ML-r²SCAN+U predicts that CuGa3(PO4)4 (Pm, No. 6) has an energy separation to the next valence band of the same spin of 0.056 eV. ML-r²SCAN+U gives NiSe3O9 (Cc, No. 9) an energy separation to the next valence band of the same spin of 0.009 eV.